Estimated by a model fitted to DFT

We ran ML-predicted HSE06 on a pair made of titanium on the gallium site and copper on the gallium site in beta-Ga2O3 and found that its pair binding energy (neutral pair from neutral constituents, > 0 is attractive) is 2.46 eV.
We ran ML-predicted HSE06 on a pair made of titanium on the zirconium site and gallium on the oxygen site in ordered Hf0.5Zr0.5O2 (#7) (an ordered alloy) (remark: shallow levels aren't counted) and found that its (3-/2-) triple acceptor level below the conduction band is 1.07 eV.
When interstitial C next to interstitial vanadium (V, which isn't a vacancy) in wurtzite ZnO (P63mc) is calculated with ML-estimated HSE06 (remark: shallow levels aren't counted), the (2+/3+) triple donor level above the valence band is 1.09 eV.
When As on N's site next to B on Al's site in wurtzite AlN (P63mc) is calculated with ML-HSE06 (remark: shallow levels aren't counted), the (3+/4+) transition level above the valence band is 0.28 eV.
We ran ML-HSE06 on a pair made of barium on the boron site and arsenic on the boron site in zincblende BN and found that its pair binding energy (neutral pair from neutral constituents, > 0 is attractive) is 2.61 eV.
We ran estimated HSE06 on Lu on Hf's site next to interstitial N in monoclinic HfO2 (P21/c) and found that its pair binding energy (neutral pair from neutral constituents, > 0 is attractive) is 2.58 eV.
We ran surrogate HSE06 on Re on Mg's site next to a vacancy of O in MgO (Fm-3m) and found that its pair binding energy (Fermi level at the valence band maximum, > 0 is attractive) is -2.58 eV.
When Zn on Ge's site next to interstitial Ni in diamond-cubic Ge (Fd-3m) is calculated with ML-estimated HSE06, the pair binding energy (Zn_{Ge}^{2-} + Ni_{i}^{0} → (Zn_{Ge}–Ni_{i})^{2-}, > 0 is attractive) is 0.18 eV.
We ran surrogate HSE06 on a pair made of iron on the aluminum site and beryllium on the aluminum site in alpha-Al2O3 (remark: shallow levels aren't counted) and found that its (2-/-) double acceptor level above the valence band is 4.77 eV.
When Hf on Ga's site next to Sn on Ga's site in zinc-blende GaSb (F-43m) is calculated with ML-predicted HSE06, the pair binding energy (neutral pair from neutral constituents, > 0 is attractive) is -0.18 eV.
When a pair made of scandium on the silicon site and arsenic on the germanium site in zincblende Si0.5Ge0.5 (an ordered alloy) is calculated with estimated HSE06, the pair binding energy (As_{Ge}^{+} + Sc_{Si}^{-} → (As_{Ge}–Sc_{Si})^{0}, > 0 is attractive) is 0.82 eV.
We ran estimated HSE06 on C on Ga's site next to Ta on Ga's site in wurtzite GaN (P63mc) (remark: shallow levels aren't counted) and found that its (0/+) donor level above the valence band is 3.01 eV.